# Predictions of a model fitted to DFT for possibly hypothetical materials (not simulated directly)

ML-r²SCAN+rVV10 gives indium(101) on ditantalum silicide (112) (CuAl2 structure) (remark: this method failed a lab check) a W_sep of 2.4 J/m².

ML-r²SCAN+rVV10 gives the (121) surface of Rb2PoBr2Cl4 [I4/m] an E_surf of 0.2 J/m².

ML-r2SCAN predicts that IrAu6Ag8 [R-3] has a predicted E_gap of 0.0 eV.

ML-r²SCAN+rVV10 with HSE06 band edges predicts that tantalum pentoxide (100) (C2/c) deposited on magnesium silicon nitride (100) (Pna21) has a valence-band offset (Ta2O5 minus MgSiN2) of -1.1 eV.

ML-r2SCAN predicts that V_Se⁰ in GdInSe [Cmcm] (μ_Se at the Se-rich limit) has a ΔE_f of 4.2 eV.

ML-r2SCAN predicts that Hf2Mn3Ga [R-3m] has a formation energy of -0.3 eV atom⁻¹.

ML-r²SCAN+D3 gives melt-quenched amorphous Ge0.24Sb0.2Te0.19S0.37 (remark: a learned potential made the glass) a formation energy per atom of -0.1 eV atom⁻¹.

ML-r²SCAN with HSE06 band edges gives Ba on Mg's site in Ba2MgTi2O7 [C2/c] (in the growth that favours it most) (remark: further charges may be stable) a defect formation enthalpy with the Fermi energy at midgap of 2.6 eV.

ML-r²SCAN+rVV10 predicts that a (012)-oriented surface of Y4BiS2 [Cmcm] has a work function φ of 3.2 eV.

ML-r2SCAN predicts that amorphous Ge10Sb20Al6Te64 (remark: a learned potential made the glass) has a static dielectric constant ε_0 of 34.

ML-r²SCAN+rVV10 gives BeICl [I41/acd] a κ_L (avg., isotopically pure, 300 K, r2SCAN-BTE) of 0.9 W/(m·K).

ML-r²SCAN+rVV10 predicts that Zn2BeTe3 [Cc] has a B_0 of 55 GPa.

an ML model of the study of adsorption in HSE06 (starting from r²SCAN's structures) gives a (11-21)-oriented surface of NbCr5SiGe2 [P6222] an adsorption energy E_ads of H at the HSE06 level of -1.0 eV.

ML-r²SCAN+rVV10 gives K2H2P2O6·6H2O [C2/c] an effective hole mass of 15 m₀.

ML-HSE06 gives a (110)-oriented surface of Na3NbSe4 [P-43m] (from the bulk band edges) an ionization potential of 5.3 eV.

ML-r2SCAN predicts that an isolated Pt solute atom in bcc chromium has a dissolution energy from the elemental solute of -0.2 eV.